Neural-network predictions for possibly hypothetical materials:

Cu(110) on a CeO$_2$(110) substrate; ML-r2SCAN+rVV10 with HSE06 band edges (remark: this method failed a lab check); φ$_{Bn}$: 0.73 eV
V$_2$C(110) on an AlF$_3$(10-11) substrate, fit 2; ML-r2SCAN+rVV10 with HSE06 band edges (remark: this method failed a lab check); φ$_{Bn}$: 2.93 eV